a (101)-oriented Ba2Rh3 surface [Cmce, orthorhombic] was studied in ML-BEEF-vdW, on RPBE's structures, where its ΔE_ads of H* (DFT, BEEF-vdW) equals -0.61 eV.